Properties predicted by machine learning

Within ML-r²SCAN+rVV10, BL Ca(OH)$_2$(H$_2$O) (remark: this method failed a lab check) is found to have an energy per unit area required to separate the layers of 0.580 J/m2.

Within ML-r²SCAN+rVV10, BL CrAs$_2$Pt$_4$ (remark: this method failed a lab check) is found to have an energy per unit area required to separate the layers of 0.482 J/m2.

bilayer Cd2WS4 was studied in ML-r²SCAN+rVV10 (remark: this method failed a lab check), where its energy per unit area required to separate the layers equals 0.346 J/m2.

Within ML-r²SCAN+rVV10, BL NaOH (remark: this method failed a lab check) is found to have an energy per unit area required to separate the layers of 0.379 J/m2.

BL HfNBr was studied in ML-r²SCAN+rVV10 (remark: this method failed a lab check), where its energy per unit area required to separate the layers equals 0.254 J/m2.

BL ZnIn$_2$Se$_4$ was studied in ML-r²SCAN+rVV10 (remark: this method failed a lab check), where its energy per unit area required to separate the layers equals 0.340 J/m2.

Within ML-r²SCAN+rVV10, BL HfTeS$_4$ (remark: this method failed a lab check) is found to have an energy per unit area required to separate the layers of 0.256 J/m2.

Within ML-r²SCAN+rVV10, bilayer CoI (remark: this method failed a lab check) is found to have an energy per unit area required to separate the layers of 0.259 J/m2.

Within ML-r²SCAN+rVV10, BL AlTe (remark: this method failed a lab check) is found to have an energy per unit area required to separate the layers of 0.215 J/m2.

Within ML-r²SCAN+rVV10, BL CoS (remark: this method failed a lab check) is found to have an energy per unit area required to separate the layers of 0.412 J/m2.

BL TiVS$_4$ was studied in ML-r²SCAN+rVV10 (remark: this method failed a lab check), where its energy per unit area required to separate the layers equals 0.345 J/m2.

BL SnAs was studied in ML-r²SCAN+rVV10 (remark: this method failed a lab check), where its energy per unit area required to separate the layers equals 0.356 J/m2.

BL TiNBr (SG #59) was studied in ML-r²SCAN+rVV10 (remark: this method failed a lab check), where its energy per unit area required to separate the layers equals 0.245 J/m2.

Within ML-r²SCAN+rVV10, BL Nb$_3$RhSe$_8$ (remark: this method failed a lab check) is found to have an energy per unit area required to separate the layers of 0.356 J/m2.

bilayer TlSiTe3 was studied in ML-r²SCAN+rVV10 (remark: this method failed a lab check), where its energy per unit area required to separate the layers equals 0.307 J/m2.

Within ML-r²SCAN+rVV10, bilayer Ti2PSe2 (remark: this method failed a lab check) is found to have an energy per unit area required to separate the layers of 0.374 J/m2.